# Output of a DFT surrogate for materials that may not exist

Calculations on triclinic At$_{3}$Cl$_{2}$ (P1) with ML-r2SCAN+rVV10 yield an effective hole mass of 1.9 m0. With ML-r²SCAN, we obtain for a NiZr electrode on a-Al$_{2}$O$_{3}$ (remark: a learned potential made the glass; this method failed a lab check) an effective metal work function of 3.7 eV.